1. monoclinic CeBi₃Te₆ (P2₁/m, #11), (0 0 1) surface, from the bulk band edges: ML-hybrid DFT (HSE06) E_vac − E_VBM 5.32 eV